Machine-learning estimates:

At the ML-r2SCAN+rVV10 level, K$_2$HgO$_2$ (001)/AlNbO$_4$ (001) (remark: this method failed a lab check) shows a work per unit area to separate the interface into two free surfaces of 0.3 J/m².

According to ML-r2SCAN+rVV10 with HSE06 band edges, PtGe$_2$ (110) deposited on MgMoO$_4$ (110) (remark: this method failed a lab check) has an n-type SBH of 1.0 eV.

At the ML-r2SCAN meta-GGA level, Sr$_7$Co$_7$Bi$_7$Ru$_2$O$_{33}$ in P1, No. 1 shows a high-frequency dielectric constant ε$_∞$ (r2SCAN) of 7.5.

At the ML-r2SCAN+rVV10 with HSE06 band edges level, ML GaTe supported on Sb (0001) (remark: this method failed a lab check) shows an n-type SBH of 0.5 eV.

At the ML-r2SCAN+rVV10 level, amorphous 55.1MgO·23.9Al$_2$O$_3$·21In$_2$O$_3$ (remark: a learned potential made the glass) shows an E$_{form}$ of -2.6 eV/atom.

According to ML-BEEF-vdW, on RPBE's structures, r-TiAl$_2$(116) surface has a H adsorption energy (BEEF-vdW) of -0.6 eV.

According to ML-HSE06 on a learned potential's paths, Te vacancy diffusion in Ga$_2$GeTePd$_2$O$_{12}$ in R3, No. 146 (ion charge: 2, path: the easiest) has an E$_m$ of 3.1 eV.

At the ML-r2SCAN meta-GGA level, amorphous Si67Mg20B13 oxide (remark: a learned potential made the glass) shows a zero-frequency dielectric constant of 4.8.

According to ML-r2SCAN meta-GGA, Zr$_2$PtP in P2$_1$/m, No. 11 has a plasma frequency of 3.3 eV.

According to ML-r2SCAN+rVV10 with HSE06 band edges, a Cu$_2$CdGeTe$_4$ (001)/Na$_2$PtO$_2$ (011) stack has a barrier height for holes going from the film to the substrate of 0.4 eV.

According to ML-DD-RSH-CAM, a La-for-Ba substitution (La$_{\mathrm{Ba}}$) in orthorhombic barium germanate (remark: further charges may be stable) has a (+1/0) charge transition level above the VBM of 6.6 eV.

At the ML-r2SCAN meta-GGA level, Fe$_{59}$Al$_{22}$B$_{19}$ metallic glass (remark: a learned potential made the glass) shows an E$_{form}$ of -0.1 eV/atom.

According to ML-r2SCAN meta-GGA, Be$_2$ZrTiO$_6$(0001) surface in R$\bar{3}$, No. 148 has a VBM depth below vacuum of 7.3 eV.

According to ML-r2SCAN meta-GGA, Hf$_{92}$Mo$_3$B$_5$ metallic glass (remark: a learned potential made the glass) has an E$_{form}$ of 0.1 eV/atom.

At the ML-r2SCAN meta-GGA level, Sr$_5$B$_8$As$_{12}$C$_6$O$_4$ in P3m1, No. 156 shows a shear modulus of 57 GPa.

At the ML-r2SCAN, quasi-harmonic to first order level, GeNbSbO$_5$ in P2$_1$/c, No. 14 shows a r²SCAN orientation-averaged coefficient of linear thermal expansion at room temperature of 7 10⁻⁶/K.